Surrogate-model predictions

{"compound": "orthorhombic BiTi8O7(010)/tetragonal MoB(001) stack", "method": "ML-r2SCAN+rVV10", "W_sep [J/m²]": 2.89}
{"compound": "orthorhombic NiGe(101)/hexagonal NiAs(10-10) stack", "method": "ML-r2SCAN+rVV10", "W_sep [J/m²]": 2.22}